Estimates from a network trained on simulations for known or invented materials (not calculations):

With ML-r2SCAN with HSE06's shift, we obtain for non-crystalline Si-Al-O-N (cation ratio Si:Al = 96:4, N/(N+O) = 0.07) (remark: a learned potential made the glass; this method failed a lab check) a predicted optical gap E$_{opt}$ from Tauc extrapolation of 6.86 eV.
With ML-r2SCAN with HSE06's shift, we obtain for non-crystalline Ta$_{0.52}$Sc$_{0.48}$O$_{x}$ (remark: a learned potential made the glass; this method failed a lab check) a predicted optical gap E$_{opt}$ from Tauc extrapolation of 4.87 eV.
With ML-r2SCAN with HSE06's shift, we obtain for non-crystalline Hf-Si-Al-O-N (cation ratio Hf:Si:Al = 47:45:8, N/(N+O) = 0.25) (remark: a learned potential made the glass; this method failed a lab check) a predicted optical gap E$_{opt}$ from Tauc extrapolation of 4.38 eV.
Calculations on non-crystalline Si$_{0.72}$Al$_{0.2}$Ca$_{0.08}$O$_{x}$ with ML-r2SCAN with HSE06's shift (remark: a learned potential made the glass; this method failed a lab check) yield a predicted optical gap E$_{opt}$ from Tauc extrapolation of 6.95 eV.
Calculations on non-crystalline Ta$_{0.6}$Zr$_{0.22}$Ti$_{0.18}$O$_{x}$ with ML-r2SCAN with HSE06's shift (remark: a learned potential made the glass; this method failed a lab check) yield a predicted optical gap E$_{opt}$ from Tauc extrapolation of 4.45 eV.
With ML-r2SCAN with HSE06's shift, we obtain for non-crystalline Sn$_{0.7}$W$_{0.19}$Mg$_{0.11}$O$_{x}$ (remark: a learned potential made the glass; this method failed a lab check) a predicted optical gap E$_{opt}$ from Tauc extrapolation of 3.35 eV.
Calculations on non-crystalline Ge–As–Sb–S (29 at.% Ge, 26 at.% As, 18 at.% Sb and 27 at.% S) with ML-r2SCAN with HSE06's shift (remark: a learned potential made the glass; this method failed a lab check) yield a predicted optical gap E$_{opt}$ from Tauc extrapolation of 0.58 eV.
Calculations on non-crystalline Zr–Se (43 at.% Zr and 57 at.% Se) with ML-r2SCAN with HSE06's shift (remark: a learned potential made the glass; this method failed a lab check) yield a predicted optical gap E$_{opt}$ from Tauc extrapolation of 2.33 eV.